Surrogate-model predictions

Within ML-estimated r2SCAN, interstitial iodine diffusion in GeO2 (P42/mnm) (rutile, charge +1) is found to have an activation energy for migration of 0.73 eV.